{"compound": "LaPdAu2", "space_group": "Cmcm", "method": "ML-DFT (r2SCAN)", "shear modulus [GPa]": 26.4}